| crystal | theory | remark | Young's modulus [GPa] |
|---|---|---|---|
| amorphous Al53Zr36Hf11 oxide | ML-r2SCAN+rVV10 | a learned potential made the glass | 148 |
| Al0.4Si0.36Sc0.24O1.68 glass | ML-r2SCAN+rVV10 | a learned potential made the glass | 104 |
| amorphous Si57Zr43 oxynitride with 22% N | ML-r2SCAN+rVV10 | a learned potential made the glass | 112 |
| amorphous Zr60Hf35Bi5 oxide | ML-r2SCAN+rVV10 | a learned potential made the glass | 138 |